| crystal | space group | system | method | remark | result |
|---|---|---|---|---|---|
| orthorhombic intermetallic Pd5Al2 | Pmmm | - | ML-r2SCAN | - | L* (CIELAB colour) 82.1 |
| tetragonal yttrium scandium indium oxide (Y2Sc2In2O) | I4/mmm | - | ML-r2SCAN | - | Debye temperature θ_D 360 K |
| CaPdTcO6 | P312 | - | ML-r2SCAN shifted to the HSE06 gap | - | predicted E_onset − E_g 0.079 eV |
| trigonal tantalum tungsten nitride (TaW2N3) | P3121 | - | ML-r2SCAN | - | solar absorptance of an opaque sample 49.3 % |
| monoclinic intermetallic Ba4AuGa | C2/c | - | ML-r2SCAN | - | spectral extent of optical hyperbolicity 0.000 eV |
| trigonal magnesium platinum zinc arsenide (MgPt4Zn2As) | P31m | - | ML-r2SCAN | - | plasmonic figure of merit −ε′/ε″ at 633 nm 0.23 |
| beta-calcium pentafluoroaluminate | - | - | ML-r2SCAN | - | transverse contraction ratio 0.283 |
| La6YCu2Ni5Ru | C2/m | - | ML-r2SCAN | - | ε_2^inter(0.5 eV) 71 |
| trigonal platinum gold niobium oxide (PtAuNbO6) | P-31c | - | ML-r2SCAN shifted to the HSE06 gap | - | direct-transition absorption onset at α = 10 × 10⁴ cm⁻¹ 1.52 eV |
| MoPd2 | Immm | - | ML-r2SCAN | - | C66 148.5 GPa |
| orthorhombic aluminum titanate | Cmc21 | - | ML-r2SCAN | - | n_max − n_min 0.080 |
| orthorhombic IrO(OH) | Pca21 | - | ML-r2SCAN+rVV10 shifted to the HSE06 gap | - | direct optical absorption coefficient α at λ = 589 nm 0.0 per μm |
| orthorhombic SbPS | Pmn21 | - | ML-r2SCAN | - | transverse wave speed c_T 1.98 km/s |
| tetragonal Ba2MgS2Br2 | I4/mmm | - | ML-r2SCAN+rVV10 | - | predicted direct band gap 3.11 eV |
| Ca5Al5Ga | P-6m2 | - | ML-r2SCAN | - | √⟨v_F²⟩ 4.01 ×10⁵ m/s |
| orthorhombic K2ThBr5Cl | F222 | - | ML-r2SCAN+rVV10 | - | highest zone-centre LO frequency 258 1/cm |
| ScNi2(100)/RbYS2(10-14) | - | - | ML-r2SCAN+rVV10 | - | interface dipole Δ 1.53 eV |
| tetragonal LaBi2O4Cl | P4/mmm | evaluated at temperature T = 300 K | ML-r2SCAN | - | median phonon MFP for thermal transport 19.1 nm |
| monoclinic intermetallic Sc4Zn6Al23 | C2/m | - | ML-r2SCAN | - | electronic density of states N(E_F) with SO coupling 0.356 per eV per atom |
| LiTlRhMo2O3(PO4)3 | P21/m | - | ML-r2SCAN+U | - | Young's modulus 100 GPa |
| tetragonal intermetallic Rh3ScCu2 | P4/mmm | - | ML-r2SCAN | - | longitudinal wave speed c_L 5.32 km/s |
| monoclinic strontium copper phosphide (Sr2CuP2) | C2/m | - | ML-r2SCAN | - | ε_2^inter(1.25 eV) 2.37 |
| monoclinic LiLaTi2Al2HgTe10 | P21/c | - | ML-r2SCAN+rVV10 | - | phonon contribution to the Helmholtz free energy (T = 200 K) -10.1 meV/atom |
| triclinic cobalt indium oxide (CoIn3O8) | P-1 | - | ML-r2SCAN+U | - | magnetic moment 0.001 μB/atom |
| orthorhombic intermetallic Zn2In3Sn3 | Pmmm | - | ML-r2SCAN | - | √⟨v_F²⟩ 13.0 ×10⁵ m/s |
| orthorhombic Ba4SbSn3 | Pmm2 | - | ML-r2SCAN | probably metallic, and in good metals electrons carry most of the heat | minimum lattice thermal conductivity κ_min 0.322 W/mK |
| tetragonal intermetallic La4RuIr3 | P4/mmm | - | ML-r2SCAN | - | total DOS at the Fermi energy 0.346 per eV per atom |
| orthorhombic intermetallic V2RuMg | Immm | - | ML-r2SCAN | - | ω_p,max 4.21 eV |
| rhombohedral intermetallic EuNi5In | R-3m | - | ML-r2SCAN | - | log-log slope of magnetic moment versus volume 0.35 |
| Ca2Ag3Zn4In | P-4m2 | - | ML-r2SCAN | - | spectral extent of optical hyperbolicity 0.000 eV |
| trigonal cesium bismuth bromide | P-3m1 | Te substituting for Br | ML-r2SCAN+rVV10 with HSE06 band edges | further charges may be stable | trap depth E_c − E_t (0/-) 1.90 eV |
| MnIr(112)/GeAsSe(001) | - | - | ML-r2SCAN+rVV10 with HSE06 band edges | this method failed a lab check | p-type Schottky barrier height 1.01 eV |